Q: What does ML-r2SCAN + SOC give for AgSbSe2F6 (No. 15)?
A: The conduction spin splitting coefficient α is 0.000 eV Å.

Task: estimate the ML-r2SCAN + SOC result for astatine monobromide (AtBr) (No. 63).
Answer: conduction spin splitting coefficient α 0.000 eV Å

Task: estimate the ML-r2SCAN + SOC result for Na5MnN4 (No. 59).
Answer: conduction spin splitting coefficient α 0.000 eV Å

Q: What does ML-r2SCAN + SOC give for Ba3P2F (No. 15)?
A: The conduction spin splitting coefficient α is 0.000 eV Å.

Task: estimate the ML-r2SCAN + SOC result for CdIBr (P3m1).
Answer: conduction spin splitting coefficient α 0.155 eV Å

Task: estimate the ML-r2SCAN + SOC result for Ba2Se2S5 (P-1).
Answer: conduction spin splitting coefficient α 0.000 eV Å

Q: What does ML-r2SCAN + SOC give for Li3Ti6NbPb3O19 (No. 139)?
A: The conduction spin splitting coefficient α is 0.000 eV Å.

Task: estimate the ML-r2SCAN + SOC result for CsTc3S4Br2 (No. 4).
Answer: conduction spin splitting coefficient α 0.068 eV Å